Estimated by a model fitted to DFT

ML-estimated r2SCAN+rVV10 gives C2/m NbSb2(20-1) on Fm-3m Ag(110) a work of separation W_sep of 1.54 J/m^2. ML-estimated r2SCAN+rVV10 predicts that CuSe2 (010) [Pnnm]/Bi2Ir2O7 (110) [Fd-3m] has a work of separation W_sep of 1.37 J/m^2. ML-estimated r2SCAN+rVV10 predicts that ScNi2 (110) [Fd-3m]/RbGeI3 (110) [Pm-3m] (remark: this method failed a lab check: work of separation) has a work of separation W_sep of 1.79 J/m^2. ML-estimated r2SCAN+rVV10 predicts that TiIr3 (110) [Pm-3m]/NdPt2 (110) [Fd-3m] has a work of separation W_sep of 4.57 J/m^2.